Predictions of a model fitted to DFT:

With ML-r²SCAN+rVV10, we obtain for amorphous TiO2-SiO2-P2O5 (molar ratio 47.1:37.9:14.9) (remark: a learned potential made the glass) a formation energy of -2.92 eV/atom.

Calculations on amorphous Bi57Ni26H17 (density 2.422 g/cm³) with ML-r²SCAN+rVV10 (remark: a learned potential made the glass) yield a formation energy of 0.12 eV/atom.

Calculations on amorphous Sb48Se36Te16 with ML-r²SCAN+rVV10 (remark: a learned potential made the glass) yield a formation energy of -0.08 eV/atom.

With ML-r²SCAN+rVV10, we obtain for amorphous MgO-Ga2O3-GeO2 (molar ratio 69.2:25.8:5) (remark: a learned potential made the glass) a formation energy of -2.44 eV/atom.

Calculations on amorphous Si0.65Al0.22B0.13O0.73N0.73 with ML-r²SCAN+rVV10 (remark: a learned potential made the glass) yield a formation energy of -1.94 eV/atom.

With ML-r²SCAN, we obtain for amorphous Si47Ni45Cu8 (remark: a learned potential made the glass) a formation energy of -0.25 eV/atom.

With ML-r²SCAN+rVV10, we obtain for amorphous Ti82Mg18 oxide (remark: a learned potential made the glass) a formation energy of -3.27 eV/atom.

Calculations on amorphous In2O3/Ga2O3-doped ZnO (6.1 mol% In2O3 and 4.4 mol% Ga2O3) with ML-r²SCAN+rVV10 (remark: a learned potential made the glass) yield a formation energy of -1.61 eV/atom.

With ML-r²SCAN+rVV10, we obtain for amorphous B53N27C20 (density 3.137 g/cm³) (remark: a learned potential made the glass) a formation energy of -0.24 eV/atom.

Calculations on amorphous Zn35H34N31 (density 2.117 g/cm³) with ML-r²SCAN+rVV10 (remark: a learned potential made the glass) yield a formation energy of -0.21 eV/atom.

With ML-r²SCAN, we obtain for amorphous Co63Pb21B10Zr6 (remark: a learned potential made the glass) a formation energy of 0.14 eV/atom.

With ML-r²SCAN+rVV10, we obtain for amorphous SiO2-Al2O3-MgO (molar ratio 60.6:29:10.3) (remark: a learned potential made the glass) a formation energy of -3.05 eV/atom.

Calculations on amorphous In47Sb27Ge26 with ML-r²SCAN+rVV10 (remark: a learned potential made the glass) yield a formation energy of 0.04 eV/atom.

With ML-r²SCAN+rVV10, we obtain for amorphous Se60Te21Ge19 (remark: a learned potential made the glass) a formation energy of -0.08 eV/atom.

With ML-r²SCAN+rVV10, we obtain for amorphous Se67Ge25As8 (remark: a learned potential made the glass) a formation energy of -0.15 eV/atom.

Calculations on amorphous In45Sn37Zn18 oxide with ML-r²SCAN+rVV10 (remark: a learned potential made the glass) yield a formation energy of -1.74 eV/atom.